# Properties predicted by machine learning (not first-principles results)

Mg3La on SiGe(110) / ML-r2SCAN / interface energy E_int: -0.4 J/m^2
Mo2B on AlP(001) / ML-r2SCAN / interface energy E_int: 1.6 J/m^2
Mo2B on Cd2SeTe(001) / ML-r2SCAN / interface energy E_int: 1.6 J/m^2
VPt on AlGaN2(0001) / ML-r2SCAN / interface energy E_int: 1.2 J/m^2
Ti2N on InGaP2(110) / ML-r2SCAN / interface energy E_int: 0.7 J/m^2
NiAl on InGaAs2(001) / ML-r2SCAN / interface energy E_int: 1.3 J/m^2
CaAu5 on 3C-SiC(100) / ML-r2SCAN / interface energy E_int: 1.0 J/m^2
TiPt3 on ZnO(000-1) / ML-r2SCAN / interface energy E_int: 0.2 J/m^2
ZrRu on AlAs(001) / ML-r2SCAN / interface energy E_int: 0.9 J/m^2
RhSn on AlGaAs2(001) / ML-r2SCAN / interface energy E_int: 0.9 J/m^2
Nb3Ge on BP(110) / ML-r2SCAN / interface energy E_int: 1.1 J/m^2
ScCu on InGaAs2(110) / ML-r2SCAN / interface energy E_int: -1.1 J/m^2
Mg on GaN(10-10) / ML-r2SCAN / interface energy E_int: 0.0 J/m^2
HfIr3 on α-Ga2O3(0001) / ML-r2SCAN / interface energy E_int: 0.6 J/m^2
YAu on Ga2AsSb(110) / ML-r2SCAN / interface energy E_int: -0.3 J/m^2
MgAg on β-Ga2O3(100) / ML-r2SCAN / interface energy E_int: -3.0 J/m^2
La3Sn7 on GaN(0001) / ML-r2SCAN / interface energy E_int: 1.0 J/m^2
Pd2Ge on CdZnTe2(110) / ML-r2SCAN / interface energy E_int: 0.9 J/m^2
Zr3In on Si(100) / ML-r2SCAN / interface energy E_int: -0.4 J/m^2
PtGe2 on GaAs(110) / ML-r2SCAN / interface energy E_int: 0.8 J/m^2
IrGa on N-terminated diamond(100) / ML-r2SCAN / interface energy E_int: 3.2 J/m^2
PdH on Si(100) / ML-r2SCAN / interface energy E_int: -0.9 J/m^2
TiPt8 on CdSe(000-1) / ML-r2SCAN / interface energy E_int: 0.8 J/m^2
Ta3B4 on AlN(0001) / ML-r2SCAN / interface energy E_int: 2.7 J/m^2
Sc5Sn3 on H-terminated diamond(110) / ML-r2SCAN / interface energy E_int: 0.3 J/m^2
LaIr2 on CdZnTe2(110) / ML-r2SCAN / interface energy E_int: 0.1 J/m^2
ScGa2 on BeTe(001) / ML-r2SCAN / interface energy E_int: 0.3 J/m^2
AuSn on In2AsP(110) / ML-r2SCAN / interface energy E_int: 0.5 J/m^2
TiB2 on Si(001) / ML-r2SCAN / interface energy E_int: 2.3 J/m^2
HfNi2Ga on F-terminated diamond(100) / ML-r2SCAN / interface energy E_int: -2.5 J/m^2
ErAs on CdZnTe2(001) / ML-r2SCAN / interface energy E_int: 0.3 J/m^2
Er3Si5 on ZnSe(110) / ML-r2SCAN / interface energy E_int: -0.6 J/m^2